Estimates, from a fitted model

For each compound: ML-estimated elastic modulus E [GPa]; ML-estimated total thermal conductivity [W/(m K)]
HTa2: 213 35.7
Hf0.73Nb0.27B2 (P6/mmm): 554 89
Cr2Yb: 93 5.5
HoB6: 203 42.6
Hf4N4SiZr (Fm-3m, cubic): 338 16.4
BH16In2N9Rb2: 38.6 1.77
C4MnNZr4: 336 12.2
Si0.8Ge0.2C1.017B0.015: 418 103
AlFe1.63Mn0.37B2: 270 14.7
Sr0.52Ca0.48Al2Ge2 (P-3m1): 91 4.39
Ge2Se7Yb2: 48.5 1.03
DySi3Ir: 172 20.3
Ti0.8W0.2C: 502 28.9
CNb2: 287 37.6
HfB0.7252Ge0.2417: 318 26.2
AlCu2Mg (Fm-3m, cubic): 124 132